Estimates, from a fitted model

Each compound, then its ML-estimated band gap energy [eV]
Hg3ISbSe4: 2.03
Pnma CuPrSe3Sn: 1.13
Sb0.8Bi0.2I: 0.76
Cmcm As2NiS5: 1.30
KV0.3Sb0.7F6: 3.93
Tb2Si1.4Ge0.6O7: 5.96
V4BaK2O12: 2.76
AsC2N3O2: 4.28
Ba3Lu1.2Er0.8Zn5O11: 3.57
W3Cd9N10: 1.28
Y2CrI2O11: 2.74
AgAl0.94Ga0.06Te2: 2.15
Nb3Ca2LiO10: 3.77
Li0.2Cd0.5Zn0.5P2: 1.85
SnAgCuSe3: 0.72
Na2Cd3B16O28: 4.77